Machine-learning estimates, not calculations

## tetragonal Nb5Ge3(110)/trigonal Ti2O(0001) interface
ML-predicted r2SCAN+rVV10 results
work of separation W_sep: 4.53 J/m2